Machine-learning estimates, not calculations

{"compound": "Pm-3m YPt3(111) on Pnma PtSi(011)", "method": "ML-r²SCAN+rVV10", "work of separation W_sep [J/m2]": 3.2}
{"compound": "K3P(0001)/LaSF(001) interface", "method": "ML-r²SCAN+rVV10", "work of separation W_sep [J/m2]": 0.4}